Machine-learning estimates, not calculations

alpha-quartz SiO$_2$, $\mathrm{Sc_{Si}}$–$\mathrm{Zr_{Si}}$ center
functional: ML-estimated HSE06
binding energy of the complex (neutral pair from neutral constituents, isolated defects minus complex): 0.32 eV

HfO2 (Pca21), Y on Hf's site next to a vacancy of Hf
functional: ML-predicted HSE06
remark: shallow levels aren't counted
charge-state transition level (0/1-) referenced to the VBM: 1.1 eV

cubic diamond (C), $\mathrm{O_{C}}$–$\mathrm{Sc_{C}}$ center
functional: ML-HSE06
remark: shallow levels aren't counted
charge-state transition level (1+/0) referenced to the VBM: 1.48 eV

tetragonal SrTiO3 (I4/mcm), C on O's site next to interstitial Be
functional: estimated HSE06
binding energy of the complex (neutral pair from neutral constituents, isolated defects minus complex): 2.04 eV

GeO2 (P3121), C migration by the interstitial mechanism, α-quartz, charge 0
functional: estimated HSE06
migration barrier: 2.34 eV

A-type La$_2$O$_3$, $\mathrm{B_{La}}$–$\mathrm{W_{La}}$ center
functional: ML-HSE06
binding energy of the complex ($\mathrm{B_{La}}^{×}$ + $\mathrm{W_{La}}^{••}$ -> ($\mathrm{B_{La}}$–$\mathrm{W_{La}}$)$^{••}$, isolated defects minus complex): 0.82 eV

anatase TiO$_2$ (I4$_1$/amd), $\mathrm{Se_{O}}$–$\mathrm{C_{i}}$ center
functional: ML-predicted HSE06
binding energy of the complex ($\mathrm{Se_{O}}^{••••}$ + $\mathrm{C_{i}}^{••••}$ -> ($\mathrm{Se_{O}}$–$\mathrm{C_{i}}$)$^{••••••••}$, isolated defects minus complex): -1.47 eV

diamond-cubic Si, antimony hopping between interstitial positions, q = +3
functional: surrogate r2SCAN
migration barrier: 1.53 eV